Within ML-DFT (r2SCAN), the (0001) surface plane of MnTi₂B (manganese titanium boride) in No. 166 is found to have a work function of 4.01 eV.
Within ML-r2SCAN+rVV10, hexagonal Ta₃AlC₂(0001) on a tetragonal SnO₂(100) substrate (remark: this method failed a lab check) is found to have a work of separation of 4.55 J/m².
Within ML-r2SCAN+U, AgBrF in P21/c is found to have a hole mass of 1.39 m_e.
Within ML-r2SCAN+rVV10, the (110) surface plane of As₂Ba₆BiP in No. 14 is found to have a surface energy of 0.56 J/m².
Within ML-DD-r2SCANH with spin-orbit coupling, SrZrO2S in P4mm is found to have a predicted band gap of 4.86 eV.
In₀.₃₇₅Ga₀.₆₂₅As₀.₈₇₅Sb₀.₁₂₅/AlP₀.₉₃₇₅As₀.₀₆₂₅ on a (001) In₀.₃₇₅Ga₀.₆₂₅As substrate was studied in ML-HSE06+SOC (remark: this method failed a lab check), where its hole barrier from the first layer into the second equals 0.88 eV.
the La-Cu-Ag compound La₃Cu₂Ag₄ in No. 12 was studied in ML-r2SCAN, quasi-harmonic to first order, where its mean linear thermal expansion at 300 K by r2SCAN equals 14.8 10⁻⁶/K.
Within ML-DFT (r2SCAN), Ca33Mn4GeO38 in R3 is found to have an energy of formation of -2.99 eV per atom.
Li migration by the vacancy mechanism in Li3SbS3 in Pna21 (charge: 1, path: the easiest) was studied in ML-HSE06 on a learned potential's paths, where its migration barrier equals 0.39 eV.
Within ML-DFT (r2SCAN), Ba₂Ga₂Mg₃Ni₂Rh in No. 187 is found to have an energy of formation of -0.28 eV per atom.
Antisite Mg on the Cu sublattice (MgCu) in Cu₂Ge₂Mg₂S₃Te₄ in No. 9 (growth conditions most conducive to defect formation) was studied in ML-r2SCAN+rVV10 with HSE06 band edges (remark: further charges may be stable), where its formation energy with Fermi level in mid gap equals 0.76 eV.
Within ML-r2SCAN+rVV10 with HSE06 band edges, the orthorhombic WTe₂(001)/wurtzite-stannite Cu₂CdSiS₄(010) interface (remark: this method failed a lab check) is found to have an electron barrier of 1.22 eV.
non-crystalline Si₀.₈₃P₀.₀₉N₀.₀₈ (2.292 g/cc) was studied in ML-r2SCAN+rVV10 (remark: a learned potential made the glass), where its Young's modulus equals 114 GPa.
Mg₂In₂Te₅ (magnesium indium telluride) in No. 36 (calculated at 300 K) was studied in ML-r2SCAN+rVV10, where its isotopically pure lattice thermal conductivity equals 1.94 W/(m K).
the AlOs–a-HfO₂ interface, interfacial oxygen 2 nm⁻² was studied in ML-DFT (r2SCAN) (remark: a learned potential made the glass; this method failed a lab check), where its effective work function equals 4.04 eV.
Within an ML model of a dielectric-dependent hybrid+SOC, LaGa₀.₇₅Al₀.₂₅O₃/Ba₀.₅Pb₀.₅Hf₀.₂₅Ge₀.₇₅O₃ on a (001) BiAlO₃ substrate (remark: this method failed a lab check) is found to have an electron barrier from the first layer into the second of -1.74 eV.